Estimates, from a fitted model

Table. ML-estimated elastic constant C11 [GPa].
magnesium peroxide (MgO$_2$) (P6$_3$/mmc) 284
AgErF$_4$ 140
NbGe 303
Rb$_3$SbO$_3$ (P2$_1$3) 39.0
AgNi7 233
Ru$_{0.6}$Mn$_{0.4}$ 314
W$_{0.85}$B$_{0.15}$ 508
Rh3Ge 324